# Machine-learning estimates for known or invented materials

RbH$_{2}$PO$_{4}$·H$_{2}$O [P2$_{1}$/c]; ML-hybrid DFT (HSE06); estimated band gap with spin-orbit coupling 7.25 eV
Y$_{2}$Cd$_{3}$Al$_{2}$ [C2/m]; ML-DFT (r2SCAN); lowest plasma frequency 3.24 eV
C$_{12}$H$_{12}$I$_{6}$Ni$_{2}$Zr [P2$_{1}$/m]; ML-hybrid DFT (HSE06); estimated least direct gap 2.32 eV
ordered Cd$_{0.5}$Zn$_{0.5}$Se [Cm]; ML-DFT (r2SCAN); elastic constant (C12) 36 GPa
Ca3MnP2S4 [C2/c]; ML-r²SCAN+rVV10; mean sound speed 3.67 km/s
Cr2Mn21C6 [Fm-3m]; ML-DFT (r2SCAN); size of the spin polarisation at Fermi level 9.0 %
CaTiSi [P4/nmm]; ML-DFT (r2SCAN); reflectance (650 nm) 45.6 %
Al0.5625Ga0.4375As0.875Sb0.125/In0.0625Al0.9375As on GaAs(001); ML-HSE06+SOC; estimated first layer's gap 1.65 eV
Nb$_{7}$Ni$_{3}$S$_{11}$ [Pc]; ML-r²SCAN+D4; largest atomic moment 0.72 μB
VW4 [I4/m]; ML-DFT (r2SCAN); net moment 0.000 μB/atom
amorphous Sb17Ge19Se43S21; ML-r²SCAN+rVV10 (remark: a learned potential made the glass); mean coordination 2.6
AlIBr$_{2}$ [C2/m]; ML-r²SCAN+rVV10; distance to the next conduction band 0.48 eV